# Estimates from a network trained on simulations for possibly hypothetical materials (not first-principles results)

1. K4FeTe3 [Pnma]: ML-r²SCAN static k value 8.2
2. Ba4Sr6Ag3Sb10Rh2Au5 [I-4m2]: ML-r2SCAN+rVV10 formation energy from the elements -0.91 eV/atom